Estimated by a model fitted to DFT

{"compound": "I41/amd Sn(110)/R-3m KNdS2(0001) stack", "method": "ML-predicted r2SCAN+rVV10", "remark": "this method failed a lab check: work of separation", "W_sep [J m-2]": 0.4}
{"compound": "P4/mmm TiAlN2(001) [rock salt (100)]/Cmcm CrB(010) stack", "method": "ML-predicted r2SCAN+rVV10", "W_sep [J m-2]": 6.4}
{"compound": "I4/mcm Ta2Si(211)/P63/mmc V2AlC(0001) stack", "method": "ML-predicted r2SCAN+rVV10", "W_sep [J m-2]": 5.2}
{"compound": "In(101) deposited on SnO2-terminated BaSnO3(001)", "method": "ML-predicted r2SCAN+rVV10", "remark": "this method failed a lab check: a work of adhesion's change between two substrates", "W_sep [J m-2]": 1.2}
{"compound": "P6/mmm YSi2(10-11)/Fm-3m NdSe(100) stack", "method": "ML-predicted r2SCAN+rVV10", "W_sep [J m-2]": 1.2}
{"compound": "Pmmn RuB2(100)/Pm-3m ScPt3(111) stack", "method": "ML-predicted r2SCAN+rVV10", "W_sep [J m-2]": 3.7}
{"compound": "R-3m Pt2Te3(0001)/P63/mmc WB2(0001) stack", "method": "ML-predicted r2SCAN+rVV10", "W_sep [J m-2]": 2.1}
{"compound": "Pnma SrSnO3(010)/I-4 Cu2ZnSnSe4(100) stack", "method": "ML-predicted r2SCAN+rVV10", "W_sep [J m-2]": 0.5}